Estimates, from a fitted model

Each compound, then its ML-estimated formation enthalpy [eV per atom]
LiSc | 0.02
SnV4 | -0.15
MnSiF6 | -3.3
Rb3HgGe3I9Br | -0.9
Tm5Sn3Pd | -0.9
Sc2Pt11 (Pm-3, #200) | -0.55
YbSc2HgRh2 | -0.76
Pt3B4 | -0.11
NiH14SeO11 | -1.0
GdSc (Pm-3m, #221) | -0.12
Re2Ir3O10 | -1.2
Mg2IrO4 | -2.1
Tb0.92Ca0.08MnO3 | -3.0
LaTlOF2 | -3.2
EuGe2 | -0.62
Fe(IO3)2 | -0.69
PbNi2O4 | -1.2
Ho3FeO6 | -3.4
silicon(II) oxide (SiO) | -2.1
Al2Mn | -0.22
Cs5AlO4 (Pbca) | -1.9
Cu0.3Cr5.7O13 | -1.9
CsAsS2 | -0.77
CRh3 | -0.01